Surrogate-model predictions

WB(001) [I4_1/amd]/Pt3Si(10-1) [C2/m] stack / estimated r2SCAN+rVV10 / interfacial work of separation 3.46 J/m²
Nb3Au(110) [Pm-3n]/Gd2Ti2O7(110) [Fd-3m] stack / estimated r2SCAN+rVV10 (remark: this method failed a lab check: work of separation) / interfacial work of separation 2.15 J/m²
Cr3C(010) [Pnma]/Ti3AlC2(0001) [P6_3/mmc] stack / estimated r2SCAN+rVV10 / interfacial work of separation 5.31 J/m²
P63/mmc Os(0001) on P-3m1 CaZn2P2(0001) / estimated r2SCAN+rVV10 (remark: this method failed a lab check: work of separation) / interfacial work of separation 2.2 J/m²
I4/mmm NbGa3(001) on R-3m LiPb(01-12) / estimated r2SCAN+rVV10 / interfacial work of separation 1.56 J/m²
Pm-3m MgAg(100) on Fdd2 Sr3As4(110) / estimated r2SCAN+rVV10 (remark: this method failed a lab check: work of separation) / interfacial work of separation 1.08 J/m²
YPt2(110) [Fd-3m]/Sc2Se3(001) [Fddd] stack / estimated r2SCAN+rVV10 (remark: this method failed a lab check: work of separation) / interfacial work of separation 1.32 J/m²
Re(10-10) [P6_3/mmc]/Ni3Sn4(001) [C2/m] stack / estimated r2SCAN+rVV10 / interfacial work of separation 3.62 J/m²
ScS(100) [Fm-3m]/SrZrO3(010) [Pnma] stack / estimated r2SCAN+rVV10 (remark: this method failed a lab check: work of separation) / interfacial work of separation 0.91 J/m²
CuAl(11-2) [C2/m]/InGaSb2(100) [P-4m2] [zincblende (110)] stack / estimated r2SCAN+rVV10 (remark: this method failed a lab check: work of separation) / interfacial work of separation 1.35 J/m²
Li2S(110) [Fm-3m]/Li2Te(111) [Fm-3m] stack / estimated r2SCAN+rVV10 / interfacial work of separation 0.56 J/m²
PtGe2(010) [Pnnm]/TiSi2(111) [Fddd] stack / estimated r2SCAN+rVV10 / interfacial work of separation 2.09 J/m²
TaN(10-10) [P-62m]/NbRu(110) [P4/mmm] stack / estimated r2SCAN+rVV10 / interfacial work of separation 4.6 J/m²
KZnF3(110) [Pm-3m]/AlInAs2(100) [P-4m2] [zincblende (110)] stack / estimated r2SCAN+rVV10 / interfacial work of separation 1.47 J/m²
NiAl(110) [Pm-3m]/Zr3AlN(001) [Cmcm] stack / estimated r2SCAN+rVV10 / interfacial work of separation 3.12 J/m²
Cd(0001) on TiSi(110) (FeB structure) / estimated r2SCAN+rVV10 (remark: this method has passed no lab check, and failed one on pairs that react) / interfacial work of separation 1.43 J/m²
Ir(110) [Fm-3m]/HfB2(11-20) [P6/mmm] stack / estimated r2SCAN+rVV10 / interfacial work of separation 4.99 J/m²
BaAg2(011) [Imma]/K2SO4(001) [Pnma] stack / estimated r2SCAN+rVV10 (remark: this method failed a lab check: work of separation) / interfacial work of separation 0.51 J/m²
TiSe(10-10) [P6_3/mmc]/Sc2Te3(001) [Fddd] stack / estimated r2SCAN+rVV10 (remark: this method failed a lab check: work of separation) / interfacial work of separation 0.48 J/m²
YRh2(111) [Fd-3m]/Ca3SnO(110) [Pm-3m] stack / estimated r2SCAN+rVV10 (remark: this method failed a lab check: work of separation) / interfacial work of separation 2.42 J/m²
BaGeF6(01-12) [R-3m]/LuN(100) [Fm-3m] stack / estimated r2SCAN+rVV10 / interfacial work of separation 0.92 J/m²
Mo(100) [Im-3m]/ZrTe3(001) [P2_1/m] stack / estimated r2SCAN+rVV10 / interfacial work of separation 2.43 J/m²
YSi2(11-20) [P6/mmm]/MoB2(01-12) [R-3m] stack / estimated r2SCAN+rVV10 / interfacial work of separation 2.87 J/m²
TaS2(0001) [P6_3/mmc]/NbN(10-12) [P-6m2] stack / estimated r2SCAN+rVV10 / interfacial work of separation 2.65 J/m²
YGa2(10-11) [P6/mmm]/MgI2(0001) [P-3m1] stack / estimated r2SCAN+rVV10 (remark: this method failed a lab check: work of separation) / interfacial work of separation 0.25 J/m²
Fd-3m LiGa(110) on I4/m Ti4O5(101) / estimated r2SCAN+rVV10 / interfacial work of separation 2.42 J/m²
Ga(010)–Nb2C(01−12) interface / estimated r2SCAN+rVV10 (remark: this method has passed no lab check, and failed one on pairs that react) / interfacial work of separation 3.3 J/m²
Pm-3m NbRh3(110) on Pm-3m LaAlO3(110) / estimated r2SCAN+rVV10 (remark: this method failed a lab check: work of separation) / interfacial work of separation 2.41 J/m²
I4/mmm NbPd3(112) on R-3c Al2O3(0001) / estimated r2SCAN+rVV10 (remark: this method failed a lab check: work of separation) / interfacial work of separation 1.72 J/m²
PtTe(0001) [R-3m]/MnPd(110) [P4/mmm] stack / estimated r2SCAN+rVV10 / interfacial work of separation 1.64 J/m²
TeO2(100) [P4_12_12]/AlN(10-10) [P6_3mc] stack / estimated r2SCAN+rVV10 / interfacial work of separation 1.94 J/m²
LiPd(10-10) [P-6m2]/Pb2ZrTiO6(100) [I4mm] [perovskite (110)] stack / estimated r2SCAN+rVV10 (remark: this method failed a lab check: work of separation) / interfacial work of separation 1.65 J/m²